Estimates, from a fitted model

# ML-estimated lattice constant c [Å]; ML-estimated bulk modulus [GPa]
YCu2Ge2 (I4/mmm) | 10.6 101
Er2P7Pd12 (P63/m) | 3.97 152
C2 Cl5 Nd4 O4 (P-421c) | 6.7 62
Mg0.5Mn0.5HF (P42/mnm) | 6.2 74
Ba3In2Cu9P7 (P-6) | 5.4 74
P1 Pb1 Tb1 (P63/mmc) | 11.3 64
LiZnVS4 (lithium zinc vanadium sulfide) (R-3) | 10.3 30.1
Ba2 O9 S2 (P31) | 8.0 53